Crystal  Space group  Method  Constringence
Cu4GeO4  I41/a, no. 88  ML-r2SCAN shifted to the HSE06 gap  8
Si13H15CuN3O5  Pc, no. 7  ML-r2SCAN+rVV10 shifted to the HSE06 gap  22